Estimated by a model fitted to DFT

InP (space group F-43m), C atom at an interstitial site with charge -2, zinc-blende
functional: ML-estimated r2SCAN
kinetic barrier to long-range diffusion: 1.23 eV

bulk 2H-WSe2, first-neighbour pair formed by Ta on the W sublattice and Sc occupying one W site
functional: ML-HSE06
remark: shallow levels aren't counted
-2/-3 charge-state transition energy above the VBM: 1.06 eV

Al2O3 (space group R-3c), Zn in interstitial configuration carrying total charge 0, corundum
functional: ML-predicted r2SCAN
long-range migration barrier: 1.32 eV

ZnTe (space group F-43m), mobile interstitial Ti in the 0 charge state, zinc-blende
functional: ML-predicted HSE06
long-range migration barrier: 0.83 eV

rhombohedral LaAlO3, Ga occupying one La site next to substitutional Y on the Al site
functional: estimated HSE06
remark: shallow levels aren't counted
0/-2 charge-state transition energy above the VBM: 4.6 eV

crystalline InGaZnO4, with Ga and Zn ordered in rows, As on O's site next to W on In's site
functional: surrogate HSE06
remark: shallow levels aren't counted
transition level below conduction band (+6/+4): 2.45 eV

monoclinic ZrO2, W on Zr's site next to interstitial C
functional: ML-estimated HSE06
binding energy of the neutral pair: 1.7 eV

bulk hexagonal BN, Na_i interstitial beside an extra, interstitial C atom
functional: ML-predicted HSE06
remark: shallow levels aren't counted
E(0/-1) − E_VBM: 2.92 eV

zircon-type ZrSiO4, Nb replacing a Si atom beside Mg replacing a Si atom
functional: ML-HSE06
energy lowering upon pairing, Mg_Si(-2) + Nb_Si(0) → Mg_Si–Nb_Si(-2): 0.16 eV

wurtzite AlN, 1NN complex of the Cl_i defect with a vacancy left by a missing N atom
functional: surrogate HSE06
remark: shallow levels aren't counted
ε(+2/+1) − E_V: 2.2 eV

β-Ga2O3 (space group C2/m), C on O's site next to Ge on Ga's site
functional: estimated HSE06
remark: shallow levels aren't counted
0/-1 transition level relative to the CBM (downward): 0.92 eV

cubic Y2O3 (space group Ia-3), Ta_Y-Ta_Y complex
functional: ML-HSE06
remark: shallow levels aren't counted
transition level for +1/0 relative to the VBM: 4.76 eV